amorphous Zr86Bi14 was studied in ML-r2SCAN (remark: a learned potential made the glass; the modulus is about 15% above a fully relaxed glass's), where its modulus of elasticity equals 67 GPa.
amorphous Zr55Si23Te22 oxide was studied in ML-r²SCAN+rVV10 (remark: a learned potential made the glass), where its modulus of elasticity equals 85 GPa.
Within ML-r²SCAN+rVV10, amorphous Si77As23 oxide (remark: a learned potential made the glass) is found to have a modulus of elasticity of 59 GPa.
Within ML-r²SCAN+rVV10, Si13Sb44Te43 glass (remark: a learned potential made the glass) is found to have a modulus of elasticity of 22.6 GPa.
Within ML-r2SCAN, non-crystalline Nb58Y42 (remark: a learned potential made the glass; the modulus is about 15% above a fully relaxed glass's) is found to have a modulus of elasticity of 56 GPa.
amorphous Sb29Ge21Se28Te22 was studied in ML-r²SCAN+rVV10 (remark: a learned potential made the glass), where its modulus of elasticity equals 24.0 GPa.
Within ML-r²SCAN+rVV10, Si0.69Ba0.31O0.49N0.8 glass (remark: a learned potential made the glass) is found to have a modulus of elasticity of 93 GPa.
Within ML-r2SCAN, non-crystalline Co64Fe13Ta8B15 (remark: a learned potential made the glass; the modulus is about 15% above a fully relaxed glass's) is found to have a modulus of elasticity of 177 GPa.
amorphous In65Ge33Sn2 oxide was studied in ML-r²SCAN+rVV10 (remark: a learned potential made the glass), where its modulus of elasticity equals 98 GPa.
In32Ge27Te41 glass was studied in ML-r²SCAN+rVV10 (remark: a learned potential made the glass), where its modulus of elasticity equals 34.0 GPa.
Within ML-r²SCAN+rVV10, amorphous Ti52Sb48 oxide (remark: a learned potential made the glass) is found to have a modulus of elasticity of 94 GPa.
Within ML-r²SCAN+rVV10, Si0.95Ca0.05O0.191N1.173 glass (remark: a learned potential made the glass) is found to have a modulus of elasticity of 223 GPa.
Within ML-r²SCAN+rVV10, Ga79As9N12 glass (ρ = 3.176 g/cm³) (remark: a learned potential made the glass) is found to have a modulus of elasticity of 166 GPa.
Within ML-r²SCAN+rVV10, (Ta2O5)0.852(ZnO)0.148 glass (remark: a learned potential made the glass) is found to have a modulus of elasticity of 93 GPa.
Within ML-r²SCAN+rVV10, Ge32Se53S15 glass (remark: a learned potential made the glass) is found to have a modulus of elasticity of 15.1 GPa.
Ge19Te61Se20 glass was studied in ML-r²SCAN+rVV10 (remark: a learned potential made the glass), where its modulus of elasticity equals 18.0 GPa.
Bi71Ti17H12 glass (ρ = 2.355 g/cm³) was studied in ML-r²SCAN+rVV10 (remark: a learned potential made the glass), where its modulus of elasticity equals 47.3 GPa.
(SrO)0.57(HfO2)0.43 glass was studied in ML-r²SCAN+rVV10 (remark: a learned potential made the glass), where its modulus of elasticity equals 77 GPa.
amorphous Al43Si35B22 oxide was studied in ML-r²SCAN+rVV10 (remark: a learned potential made the glass), where its modulus of elasticity equals 76 GPa.
amorphous In45Sn26W21Al8 oxide was studied in ML-r²SCAN+rVV10 (remark: a learned potential made the glass), where its modulus of elasticity equals 97 GPa.
La35Ge31Se34 glass was studied in ML-r²SCAN+rVV10 (remark: a learned potential made the glass), where its modulus of elasticity equals 49.0 GPa.
amorphous C35H34Si31 at 2.349 g/cm³ was studied in ML-r²SCAN+rVV10 (remark: a learned potential made the glass), where its modulus of elasticity equals 181 GPa.
(Ga2O3)0.351(SnO2)0.507(In2O3)0.142 glass was studied in ML-r²SCAN+rVV10 (remark: a learned potential made the glass), where its modulus of elasticity equals 123 GPa.
Ge8Te92 glass was studied in ML-r²SCAN+rVV10 (remark: a learned potential made the glass), where its modulus of elasticity equals 19.0 GPa.